Machine-learned estimates follow: all values approximate what the named method would give, and none is a calculation or measurement. Some random noise has been added.

Note that the ML-predicted DFT (r2SCAN) dopant segregation energy (best interface site relative to the semiconductor interior, negative if the interface is preferred) for a single lithium interstitial at the a-Si0.9Ge0.1O2/Si (100) interface (remark: an idealized interface; a learned potential made the glass) is -2.4 eV.
In this work, the segregation energy (energy change on moving the dopant from inside the semiconductor to its most stable interface site) for HfGa2 on Ge (100) with an interstitial chlorine atom at the interface (remark: an idealized interface) at the ML-predicted DFT (r2SCAN) level is -2.45 eV.
The ML-predicted hybrid DFT (HSE06) value of the vacancy-dopant cluster binding energy (amount by which the neutral cluster lies below all its isolated neutral parts) for a vacancy decorated with one B and one Ge on adjacent substitutional sites in elemental silicon-I is about 1.1 eV.
The table lists the ML-predicted DFT (r2SCAN) dopant segregation energy (best interface site relative to the semiconductor interior, negative if the interface is preferred) for a-Zr0.9Y0.1O1.95 on Si (100) with indium substituting for Si at the interface (remark: an idealized interface; a learned potential made the glass) as -0.1 eV.
The value we adopt for the ML-predicted hybrid DFT (HSE06) pairing energy (energy released on pairing) for neutral pair from neutral constituents of the indium-phosphorus pair (In_{Ge}–P_{Ge}) in germanium (Ge) is 1.85 eV.
System: bixbyite-type In2O3 (110) coated with Sc (0001), with nitrogen at 2.1 atoms per nm² at the boundary (remark: not checked against measurements); functional: ML-predicted DFT (r2SCAN); relaxed work of separation (cost per unit area of detaching the film, with the impurity on the more favourable face): 5.78 J/m^2.
The ML-predicted hybrid DFT (HSE06) result for the E_bind for neutral pair from neutral constituents (> 0 is attractive) of F on O's site next to W on Sn's site in rutile SnO2 (P42/mnm) is 1.5 eV.
For the segregation energy per dopant atom of an extra sodium atom between lattice sites at the Ge (100) face beneath a layer of YGe (remark: an idealized interface), ML-predicted DFT (r2SCAN) yields -1.49 eV.
